K2MnF6 in P2_1/c | ML-DFT-r2SCAN | hole mass 29.5 m_e
K5CaH7 in P2_1 | ML-DFT-r2SCAN | hole mass 7.7 m_e
K2TlNpS4 in P2/m | ML-r²SCAN+rVV10 | hole mass 1.28 m_e
C8H20BNaO4 in P21212 | ML-r²SCAN+rVV10 | hole mass 16.8 m_e
Hg3Ga2S6 in P-3 | ML-DFT-r2SCAN | hole mass 1.31 m_e
La2YTiS6 in C2/m | ML-DFT-r2SCAN | hole mass 8.5 m_e
K2PuSe3 in C2/m | ML-r²SCAN+rVV10 | hole mass 3.3 m_e
MgMn2I6 in C2/m | ML-r²SCAN+U+rVV10 | hole mass 1.34 m_e
Ba2Re6S11 in Cccm | ML-HSE06 with spin-orbit coupling where it matters, averaged at 300 K, over all directions | mean hole mass in HSE06 1.25 mₑ
B4AsP3I12Br12 in P1 | ML-r²SCAN+rVV10 | hole mass 4.5 m_e
InGaI3 in P2_1/c | ML-r²SCAN+rVV10 | hole mass 1.42 m_e
ScIn3S6 in R-3 | ML-r²SCAN+rVV10 | hole mass 1.42 m_e
MnH2Se2O8 in Pbcn | ML-r²SCAN+U | hole mass 11.7 m_e
NaYHfS4 in P2_1 | ML-DFT-r2SCAN | hole mass 0.89 m_e
W2MoTe4Se2 in P-6m2 | ML-r²SCAN+rVV10 | hole mass 0.84 m_e
Si12H8Cl2MnN4 in P2_1/c | ML-r²SCAN+rVV10 | hole mass 3.23 m_e
SrMo2O7 in P4/mbm | ML-DFT-r2SCAN | hole mass 3.7 m_e
Al7BN8 in P3m1 | ML-DFT-r2SCAN | hole mass 2.32 m_e
SrCaFe4Te4S4 in I422 | ML-r²SCAN+rVV10 | hole mass 0.84 m_e
C6H16I2O6K2Pb in C2/c | ML-r²SCAN+rVV10 | hole mass 1.95 m_e
Pb3As8S15 in C2/c | ML-r²SCAN+rVV10, averaged at 300 K | mean hole mass 2.30 mₑ
C11H10N2O5S in P-1 | ML-r²SCAN+rVV10 | hole mass 9.1 m_e
K3Li3Rh4O9 in P213 | ML-DFT-r2SCAN | hole mass 16.7 m_e
Sb2Se2O in R3m | ML-r²SCAN+rVV10 | hole mass 0.48 m_e
SbFeAlO4 in P4_122 | ML-r²SCAN+U | hole mass 10.1 m_e
BaScSiO4F in C2/c | ML-r²SCAN+U | hole mass 4.3 m_e
SrNiOsO6 in P312 | ML-r²SCAN+U | hole mass 6.1 m_e
Li3Pb2US6 in C2/m | ML-DFT-r2SCAN | hole mass 1.08 m_e
Fr2CsGaF6 in Fm-3m | ML-DFT-r2SCAN | hole mass 10.6 m_e
HgTlSI in P3m1 | ML-r²SCAN+rVV10 | hole mass 0.82 m_e
Cs2Ca4La2UAs2S7 in C2/m | ML-r²SCAN+rVV10 | hole mass 7.7 m_e
Bi2ZnTe4 in R-3m | ML-r²SCAN+rVV10 | hole mass 0.40 m_e